Machine-learning estimates, not calculations

At the ML-predicted r²SCAN+rVV10 level, a film of Pb(111) on orthorhombic perovskite-type NaTaO$_3$(010) (remark: this method failed a lab check: a work of adhesion's change between two substrates) shows a work of separation of 0.5 J/m².
At the ML-predicted r²SCAN+rVV10 level, the K$_2$SnCl$_6$(110)/CsAu(110) interface shows a work of separation of 0.3 J/m².
At the ML-predicted r²SCAN+rVV10 level, the Ta$_2$GaC(0001)/ZrAl$_3$(101) interface shows a work of separation of 4 J/m².
According to ML-predicted r²SCAN+rVV10, In(101) on V2C(110) (ζ-Fe2N structure) (remark: this method has passed no lab check, and failed one on pairs that react) has a work of separation of 2.6 J/m².
At the ML-predicted r²SCAN+rVV10 level, a film of Ir(001) on MnP-type PtSi(111) (remark: this method has passed no lab check, and failed one on pairs that react) shows a work of separation of 4.2 J/m².
According to ML-predicted r²SCAN+rVV10, the Zn$_2$PN$_3$(100)/hexagonal CuAlO$_2$(11$\bar{2}$0) interface has a work of separation of 1.7 J/m².
According to ML-predicted r²SCAN+rVV10, the Na(110)/SiTe$_2$(0001) interface has a work of separation of 1.2 J/m².
At the ML-predicted r²SCAN+rVV10 level, the Ta$_4$AlC$_3$(0001)/Re(0001) interface shows a work of separation of 5.5 J/m².